- CsTaWO6 in P4122, no. 91: ML-r2SCAN shifted to the HSE06 gap refractive index n (λ = 589 nm) 2.16
- K3PaSn2Te6 in C2/m, no. 12: ML-r2SCAN+rVV10 cohesion energy 3.57 eV/atom
- LiK2RhI6 in P-3m1, no. 164: ML-r2SCAN r²SCAN bandgap excluding SOC 1.25 eV
- CrRh6Si in P4/mmm, no. 123: ML-r2SCAN stiffness coefficient c66 153.8 GPa
- La12Ni6Ag in Im-3, no. 204: ML-r2SCAN Im ε_inter at ħω = 0.75 eV 63
- SbAsSe3 in Pnma, no. 62, (101) slab, from the bulk band edges: ML-HSE06 CBM depth below vacuum 4.53 eV
- Sc3CdSe in Pm-3m, no. 221: ML-r2SCAN+rVV10 cohesion energy 4.14 eV/atom
- CaCuTcO4 in Pmc21, no. 26: ML-r2SCAN+U maximum local magnetic moment 1.60 μ_B
- Sr5Al2Sb6 in Pnma, no. 62: ML-r2SCAN shifted to the HSE06 gap refractive index nc at 589 nm 4.04
- La2Cu5Ge3 in Ibam, no. 72: ML-r2SCAN Im ε_inter at ħω = 0.5 eV 82
- Sr3Y2Pd2 in C2/m, no. 12: ML-r2SCAN visible light transmittance of a 10 nm film 43.5 %
- CeScS3 in Pnma, no. 62, (100) slab: ML-r2SCAN+rVV10 predicted energy gap at the surface 0.64 eV